# A fitted model's guesses for possibly hypothetical materials (not simulated directly)

Compound & Functional & Remark & Effective work function [eV] \\
\hline
interface between crystalline Pt₃YN₄ and amorphous Al₂O₃ & ML-DFT (r2SCAN) & a learned potential made the glass; this method failed a lab check & 4.4 \\
interface between Al₃Mo and amorphous ZrO₂ & ML-DFT (r2SCAN) & a learned potential made the glass; this method failed a lab check & 3.7 \\
crystalline AgHf on amorphous HfO2 & ML-DFT (r2SCAN) & a learned potential made the glass; this method failed a lab check & 3.6 \\
interface between crystalline Sc₃Hf and amorphous ZrO₂ & ML-DFT (r2SCAN) & a learned potential made the glass; this method failed a lab check & 3.5 \\
interface between Au₃La and amorphous ZrO₂ & ML-DFT (r2SCAN) & a learned potential made the glass; this method failed a lab check & 3.8 \\
interface between WSi₃ and amorphous Al₂O₃, with 4.5 interfacial O atoms per nm² & ML-DFT (r2SCAN) & a learned potential made the glass; this method failed a lab check & 4.4 \\
interface between Zn₃Mo and amorphous Al₂O₃, with 7 interfacial O atoms per nm² & ML-DFT (r2SCAN) & a learned potential made the glass; this method failed a lab check & 5.0 \\
interface between Y₃Pb and amorphous HfO₂ & ML-DFT (r2SCAN) & a learned potential made the glass; this method failed a lab check & 3.3 \\
interface between crystalline NbAlC₂ and amorphous HfSiO₄, with 2 interfacial O atoms per nm² & ML-DFT (r2SCAN) & a learned potential made the glass; this method failed a lab check & 3.9 \\
interface between PdTa and amorphous ZrO₂ & ML-DFT (r2SCAN) & a learned potential made the glass; this method failed a lab check & 4.1 \\
crystalline HfTiC2 on amorphous Al2O3 with 7 O/nm² between them & ML-DFT (r2SCAN) & a learned potential made the glass; this method failed a lab check & 4.2 \\
interface between Co₃Re and amorphous HfSiO₄ & ML-DFT (r2SCAN) & a learned potential made the glass; this method failed a lab check & 4.5 \\
largely disordered RuY on amorphous Al2O3 with 4.5 O/nm² between them & ML-DFT (r2SCAN) & a learned potential made the glass; this method failed a lab check & 3.3 \\
interface between RhTi and amorphous SiO₂ & ML-DFT (r2SCAN) & a learned potential made the glass; this method failed a lab check & 4.0 \\
Ta3Ba on amorphous Al2O3 & ML-DFT (r2SCAN) & a learned potential made the glass; this method failed a lab check & 3.3 \\
interface between crystalline Cu₃Pd and amorphous HfO₂ & ML-DFT (r2SCAN) & a learned potential made the glass; this method failed a lab check & 4.6 \\
interface between crystalline Ta₃HfN₄ and amorphous Al₂O₃ & ML-DFT (r2SCAN) & a learned potential made the glass; this method failed a lab check & 4.7 \\
MgNi on amorphous ZrO2 & ML-DFT (r2SCAN) & a learned potential made the glass; this method failed a lab check & 3.6 \\
interface between Zr₃Ga and amorphous Al₂O₃ & ML-DFT (r2SCAN) & a learned potential made the glass; this method failed a lab check & 3.7 \\
interface between NbMn and amorphous Al₂O₃ & ML-DFT (r2SCAN) & a learned potential made the glass; this method failed a lab check & 3.9 \\
interface between largely disordered AgOs and amorphous Al₂O₃ & ML-DFT (r2SCAN) & a learned potential made the glass; this method failed a lab check & 4.2 \\
interface between largely disordered ZnPt and amorphous ZrO₂ & ML-DFT (r2SCAN) & a learned potential made the glass; this method failed a lab check & 4.4 \\
interface between Al₃Au and amorphous Al₂O₃ & ML-DFT (r2SCAN) & a learned potential made the glass; this method failed a lab check & 3.6 \\
Re3Rh on amorphous Al2O3 & ML-DFT (r2SCAN) & a learned potential made the glass; this method failed a lab check & 4.4 \\
interface between Pb₃Os and amorphous ZrO₂ & ML-DFT (r2SCAN) & a learned potential made the glass; this method failed a lab check & 4.2 \\
Ni3Rh on amorphous ZrO2 & ML-DFT (r2SCAN) & a learned potential made the glass; this method failed a lab check & 4.5 \\
crystalline WO on amorphous HfSiO4 with 4.5 O/nm² between them & ML-DFT (r2SCAN) & a learned potential made the glass; this method failed a lab check & 5.0 \\
interface between Ti₃Nb and amorphous Al₂O₃ & ML-DFT (r2SCAN) & a learned potential made the glass; this method failed a lab check & 3.8 \\
interface between Nb₃Al and amorphous HfO₂ & ML-DFT (r2SCAN) & a learned potential made the glass; this method failed a lab check & 3.7 \\
interface between ZrTi and amorphous Al₂O₃ & ML-DFT (r2SCAN) & a learned potential made the glass; this method failed a lab check & 3.7 \\
crystalline Zr on amorphous Al2O3 & ML-DFT (r2SCAN) & a learned potential made the glass; this method failed a lab check & 3.6 \\
interface between VNb and amorphous HfO₂ & ML-DFT (r2SCAN) & a learned potential made the glass; this method failed a lab check & 3.7 \\